# Machine-learning estimates (not simulated directly)

crystal; symmetry; case; method; result
face-centered cubic elemental rhodium(111) surface; -; -; ML-RPBE; DFT-RPBE OOH adsorption energy 3.53 eV
iridium monoboride (IrB); P4/nmm; (001) face; an ML model of the study of adsorption in HSE06+D4 (starting from r2SCAN's structures); energy of adsorption of OH from the D4-corrected HSE06 hybrid functional -0.56 eV
Ti3SbN(130) surface; Cmcm; -; ML-RPBE; Ead of O using RPBE -2.56 eV
Pt2Ti15N5(001) surface; P1; -; ML-RPBE; Ead of H using RPBE -1.06 eV
ThHf2N2; R-3m; (0001) surface; ML-r²SCAN; r²SCAN adsorption energy of H -1.35 eV
MoYC2(101) surface; Pnma; -; ML-r²SCAN; r²SCAN adsorption energy of H -1.24 eV
YPd2Al; R-3m; (10-11) surface; ML-RPBE; Ead of N using RPBE -0.72 eV
BiSbSiO6; P2/c; (010) surface; an ML model of the study of adsorption in HSE06 (starting from r2SCAN's structures); Ead of F using HSE06 1.66 eV
TiAl; Pm-3m; (111) surface; ML-RPBE; Ead of H using RPBE -0.71 eV
Na12Hg6In; R-3; (01-12) surface; ML-RPBE; Ead of H using RPBE 0.04 eV
SnIrTi(110) surface; F-43m; -; ML-RPBE; Ead of H using RPBE -0.63 eV
Li6SbTe2(10-13) surface; P-3m1; -; an ML model of the study of adsorption in HSE06+D4 (starting from r2SCAN's structures); oxygen adsorption energy E_ads at the HSE06-D4 level -0.37 eV
Hf2ZrSc25Fe3Sn6; C2/c; (010) surface; ML-r²SCAN; r²SCAN adsorption energy of S -3.88 eV
ZnFe2Se4O16(001) surface; P-1; -; ML-RPBE; Ead of N using RPBE 3.02 eV
Fe2Si; P-62m; (11-21) surface; ML-r²SCAN; r²SCAN adsorption energy of H -0.77 eV
Ga3Rh2Ca(001) surface; Cmcm; -; an ML model of the study of adsorption in HSE06+D4 (starting from r2SCAN's structures); hydrogen adsorption energy E_ads at the HSE06-D4 level -0.62 eV
iron(III) oxyhydroxide (FeO(OH)); Pnma; (110) face; an ML model of the study of adsorption in HSE06 (starting from r2SCAN's structures); Ead of H using HSE06 -0.95 eV
Mn3HgO7(001) surface; P-1; -; ML-RPBE; Ead of H using RPBE -1.02 eV
PdCoGe2(10-1) surface; P21; -; ML-RPBE; Ead of H using RPBE 0.05 eV
GaFrS2(100) surface; C2/c; -; an ML model of the study of adsorption in HSE06+D4 (starting from r2SCAN's structures); energy of adsorption of OH from the D4-corrected HSE06 hybrid functional 1.71 eV
BiPd12Ca3(001) surface; P4/mmm; -; ML-RPBE; DFT-RPBE CO adsorption energy -1.74 eV
BeRu2Ge(111) surface; P4/mmm; -; ML-RPBE; DFT-RPBE OH adsorption energy -0.24 eV
HfCd2O4(001) surface; I4/mmm; -; ML-RPBE; Ead of O using RPBE 3.26 eV
ZrTm6S8(100) surface; Fm-3m; -; ML-RPBE; Ead of H using RPBE -0.17 eV
Ti2GeO2(011) surface; P1; -; ML-r²SCAN; E_ads of CH3 (r2SCAN) 0.22 eV
SCoP2; P63/mmc; (10-14) surface; an ML model of the study of adsorption in HSE06+D4 (starting from r2SCAN's structures); hydrogen adsorption energy E_ads at the HSE06-D4 level -0.60 eV
CrP3(01-15) surface; R-3m; -; ML-RPBE; Ead of S using RPBE -0.33 eV
SnPt6Cu(001) surface; P4/mmm; -; ML-RPBE; Ead of S using RPBE -1.44 eV
NiRu(001) surface; P4/nmm; -; an ML model of the study of adsorption in HSE06+D4 (starting from r2SCAN's structures); hydrogen adsorption energy E_ads at the HSE06-D4 level -0.63 eV
Cu3NbTe4; P-43m; (100) surface; an ML model of the study of adsorption in HSE06+D4 (starting from r2SCAN's structures); hydrogen adsorption energy E_ads at the HSE06-D4 level 0.87 eV
AgCeP2(112) surface; P4/nmm; -; ML-RPBE; DFT-RPBE OH adsorption energy -1.10 eV
Mg2Au4Li5(001) surface; C2/m; -; an ML model of the study of adsorption in HSE06 (starting from r2SCAN's structures); Ead of Cl using HSE06 -2.14 eV